# Predictions of a model fitted to DFT for real and hypothetical materials (not simulated directly)

With ML-r²SCAN+rVV10, we obtain for glassy Hf$_{38}$B$_{4.2}$O$_{8.7}$N$_{49.1}$ (remark: a learned potential made the glass) an energy of formation of -1.99 eV/atom.

Calculations on NiTh$_{2}$C$_{2}$ (I4/mmm) with ML-r²SCAN yield a shear modulus of elasticity of 63 GPa.

Calculations on Li on Sr's site in SrWO4 (P21/c) with ML-r²SCAN with HSE06 band edges (remark: further charges may be stable) yield a (1+/0) level relative to the valence band maximum of 1.13 eV.

With ML-r²SCAN+rVV10 with HSE06 band edges, we obtain for cubic Ge(110) with a trigonal Ta$_{2}$C(01-11) overlayer (remark: this method failed a lab check) an n-type Schottky barrier height of 0.55 eV.

Calculations on BiY$_{3}$Ba$_{8}$Sb$_{4}$O$_{24}$ (Pm-3m) with ML-r²SCAN+rVV10 yield a hole effective mass of 1.59 m₀.

With ML-HSE06, we obtain for interstitial Y in Ca2Y2Te2Se3 (I-4m2) (remark: further charges may be stable) a (1+/0) level relative to the valence band maximum of 1.67 eV.

Calculations on monoclinic AlNbO$_{4}$(20-1) on monoclinic LaTaO$_{4}$(100) with ML-r²SCAN+rVV10 with HSE06 band edges yield a valence band offset E$_{v}$(AlNbO$_{4}$) − E$_{v}$(LaTaO$_{4}$) of 0.58 eV.

With ML-r²SCAN, we obtain for the Na$_{4}$OBr$_{4}$(010) surface (Pmc2$_{1}$) an IP of 6.11 eV.

With ML-r²SCAN, we obtain for Sc$_{3}$PS$_{2}$ (P4/mmm) an intrinsic resistivity at 300 K of 20.1 μΩ·cm.

With ML-r²SCAN, we obtain for In$_{2}$SiO$_{3}$ (P-1) a shear modulus of elasticity of 15.0 GPa.

With ML-r²SCAN, we obtain for Ti$_{2}$AlN on β-Ga$_{2}$O$_{3}$(100) an interface energy per unit area of -3.55 J/m^2.

Calculations on Mg$_{2}$EuSiAs$_{6}$Se$_{13}$ (I222) with ML-r²SCAN yield a high-frequency dielectric constant ε$_{∞}$ (r2SCAN) of 8.1.